Cs2BrCl5 (space group P21/m), (010) surface by ML-r2SCAN meta-GGA → ionization energy 6.5 eV
monoclinic LaBO5 (space group P21/c), (010) face by ML-r2SCAN meta-GGA → ionization energy 6.2 eV